orthorhombic MgCd2Se2S (Cmc2_1), magnesium-site aluminum; ML-r2SCAN+rVV10 with HSE06 band edges (remark: further charges may be stable); charge-state transition level (+/0) referenced to the VBM 2.4 eV
rhombohedral MgCa4S5 (R3m), sulfur interstitial; ML-HSE06 hybrid DFT (remark: further charges may be stable); charge-state transition level (+/0) referenced to the VBM 0.4 eV
hexagonal MgMoN2 (P6_3/mmc), interstitial hydrogen atom; ML-HSE06 hybrid DFT (remark: further charges may be stable); charge-state transition level (+/0) referenced to the VBM 1.1 eV
rhombohedral AgGaO2 (R-3m), silver-site strontium; ML-HSE06 hybrid DFT (remark: further charges may be stable); charge-state transition level (+/0) referenced to the VBM 2.0 eV
SrAl2O4 (P21), O vacancy; ML-r2SCAN with HSE06 band edges (remark: further charges may be stable); charge-state transition level (+/0) referenced to the VBM 3.3 eV
orthorhombic ZnPt3O6 (Cmmm), oxygen-site fluorine; ML-r2SCAN with HSE06 band edges (remark: further charges may be stable); charge-state transition level (+/0) referenced to the VBM 0.7 eV
monoclinic ScSbO4 (C2/c), antisite oxygen on the scandium sublattice; ML-r2SCAN with HSE06 band edges (remark: further charges may be stable); charge-state transition level (+/0) referenced to the VBM 1.7 eV
monoclinic Cd3Se2S (Cc), sulfur-site fluorine; ML-HSE06 hybrid DFT (remark: further charges may be stable); charge-state transition level (+/0) referenced to the VBM 1.7 eV
triclinic NbSn2Bi2SbO12 (P1), antimony vacancy defect; ML-r2SCAN with HSE06 band edges (remark: further charges may be stable); charge-state transition level (+/0) referenced to the VBM 0.7 eV
orthorhombic CrO3 (Pnma), oxygen vacancy defect; ML-HSE06 hybrid DFT (remark: further charges may be stable); charge-state transition level (+/0) referenced to the VBM 2.3 eV
RuTa2O7 (Pnna), Dy on Ru's site; ML-HSE06 hybrid DFT (remark: further charges may be stable; 4f levels left out); charge-state transition level (+/0) referenced to the VBM 0.4 eV
orthorhombic SrAl4S7 (Pmn2_1), antisite sulfur on the aluminum sublattice; ML-DD-RSH-CAM (remark: further charges may be stable); charge-state transition level (+/0) referenced to the VBM 1.6 eV
rhombohedral BaAl2O(BO3)2 (R32), aluminum-site gallium; ML-r2SCAN with HSE06 band edges (remark: further charges may be stable); charge-state transition level (+/0) referenced to the VBM 0.9 eV
HfS3 (P21/m), F on S's site; ML-HSE06 hybrid DFT (remark: further charges may be stable); charge-state transition level (+/0) referenced to the VBM 1.9 eV
tetragonal SrSnO3 (I4/mcm), oxygen-site nitrogen; ML-HSE06 hybrid DFT (remark: further charges may be stable); charge-state transition level (+/0) referenced to the VBM 1.3 eV
Li10Se4S (R-3m), S on Li's site; ML-DD-RSH-CAM (remark: further charges may be stable); charge-state transition level (+/0) referenced to the VBM 1.6 eV